Surrogate-model predictions

With ML-estimated r²SCAN+rVV10, we obtain for bcc Mo (110) covered by cubic Laves phase ScNi₂ (100) a separation work of 4.1 J m⁻².

With ML-estimated r²SCAN+rVV10, we obtain for hexagonal CuScO₂ (101̄0) covered by CrB-type TaB (010) (remark: this method failed a lab check: work of separation) a separation work of 2.8 J m⁻².